formula  space group  method  CB spin splitting [meV]
Rb5HfP3  C2/c, monoclinic  ML-r²SCAN+SOC  0.0
C4H8SiO8  P21/c, monoclinic  ML-r²SCAN+SOC  0.0
C14H30N8O4Pt  P-1, triclinic  ML-r²SCAN+SOC  0.0
K11TlAs4Au2  C2/c, monoclinic  ML-r²SCAN+SOC  0.0
(CF4)(NOF3)  P1, triclinic  ML-r²SCAN+SOC  0.0
Na2Sc2ZrSe6  C2/m, monoclinic  ML-r²SCAN+SOC  0.0
C15H11NS  Cmc21, orthorhombic  ML-r²SCAN+SOC  0.0
LaS2Cl2  C2/m, monoclinic  ML-r²SCAN+SOC  0.0
Ba2ZrSi5N10  C2/c, monoclinic  ML-r²SCAN+SOC  0.0
KYSeS  P63mc, hexagonal  ML-r²SCAN+SOC  0.0
BaCdInF7  Cmcm, orthorhombic  ML-r²SCAN+SOC  0.0
SbRhO3  Cmcm  ML-r²SCAN+SOC  0.0
NaTeF5  Cc, monoclinic  ML-r²SCAN+SOC  27.8
Na3Cu3V2S8  C2, monoclinic  ML-r²SCAN+SOC  0.0
K2Ta3O5Cl7  C2/c, monoclinic  ML-r²SCAN+SOC  0.0
RbAg2PS4  I-42m, tetragonal  ML-r²SCAN+SOC  0.0